Estimated by a model fitted to DFT

Calculations on rhombohedral RbLaO2(0001) with a hexagonal Hf(10-10) overlayer with ML-estimated r2SCAN+rVV10 (remark: this method failed a lab check: work of separation) yield an ideal work of separation of 0.3 J/m2.